Surrogate-model predictions

Calculations on the 1NN complex of the Ag_Si substitutional defect with the Cu_Si substitutional defect in α-quartz SiO2 with ML-HSE06 yield a binding energy (attraction positive) for Ag_Si(-2) + Cu_Si(-2) → Ag_Si–Cu_Si(-4) of -1.2 eV.
With surrogate HSE06, we obtain for Lu substituting for C paired with the C vacancy in 4H-SiC (P63mc) an energy gain upon Lu_C(-1) + v_C(-1) → Lu_C–v_C(-2) of 2.6 eV.
With estimated HSE06, we obtain for a complex of the Ba-on-Hf substitution and the Cd_Hf substitutional defect at nearest-neighbour separation in monoclinic HfO2 a E_B (neutral) of 1.32 eV.
Calculations on Sn on Ga's site next to Ta on Ga's site in α-GaN with ML-estimated HSE06 yield an energy gain upon Sn_Ga(+1) + Ta_Ga(+2) → Sn_Ga–Ta_Ga(+3) of -0.87 eV.